Within ML-r2SCAN+rVV10 with HSE06 band edges, the ML h-BN/TiC(100) interface (remark: this method failed a lab check) is found to have an electron barrier of 3.08 eV.